| Crystal | Space group | Case | Functional | Remark | Result |
|---|---|---|---|---|---|
| NbPtSi/GaN(0001) metal-semiconductor junction | - | - | ML-DFT (r2SCAN) | - | interfacial energy 1.96 J/m2 |
| ZnZr2N3(1 1 0) surface | I4/mmm, No. 139 | - | ML-DFT (r2SCAN) | - | electron work function 2.63 eV |
| Ag alloyed with F (T = 600 K) | - | - | ML-DFT (r2SCAN) | - | intergranular segregation free energy -0.61 eV |
| La2Ti3O9 | I23 | - | ML-DFT (r2SCAN) | - | compression modulus 138 GPa |
| Sr7GeS2Cl4O12 | P-1, No. 2 | - | ML-r²SCAN+rVV10 | - | predicted electronic band gap 4.44 eV |
| Sr3Ge2Si2Te | I-42m, No. 121 | - | ML-r²SCAN+rVV10 | - | compression modulus 38.9 GPa |
| single-layer α-In2Se3 (octahedral In down)/Mg(0001) | - | - | ML-r²SCAN+rVV10 with HSE06 band edges | this method failed a lab check | Schottky barrier Φ_n -0.30 eV |
| Ga0.625In0.375As/Cd0.6875Zn0.3125Te heterojunction, coherently strained to (001)-oriented MgSe0.5Te0.5 | - | - | ML-HSE06+SOC | this method failed a lab check | CBO (Zn0.3125Cd0.6875Te relative to In0.375Ga0.625As) 1.11 eV |
| LaBiO2Cl2 | P4mm | - | ML-optB86b-vdW | - | ΔH_f -2.39 eV/atom |
| RbNa2TaP8 | P4/nnc | P vacancy | ML-r²SCAN with HSE06 band edges | further charges may be stable | (+/0) defect level above the top of the valence band 1.09 eV |
| Y8Te2Pd7Au4 | I-4m2, No. 119 | - | ML-r²SCAN+rVV10 | - | predicted electronic band gap 0.00 eV |
| Ni5PtSe8 | F-43m | - | ML-DFT (r2SCAN) | - | ΔH_f -0.35 eV/atom |
| C7H5NdO7S | P-1, No. 2 | - | ML-hybrid DFT (HSE06) | - | high-frequency dielectric constant 2.98 |
| Ge7C | Cm, No. 8 | - | ML-DFT (r2SCAN) | - | ΔH_f 0.13 eV/atom |
| Pb2TeF | I41/acd, No. 142 | - | ML-r²SCAN+rVV10 | - | predicted electronic band gap 0.00 eV |
| β-Ga1.5Al0.5O3/β-Al0.75In0.5Ga0.75O3 heterojunction, coherently strained to (−201)-oriented β-In0.25Ga1.75O3 | - | - | an ML model of a dielectric-dependent hybrid+SOC | this method failed a lab check | CBO (β-Al0.75In0.5Ga0.75O3 relative to β-Al0.5Ga1.5O3) -0.01 eV |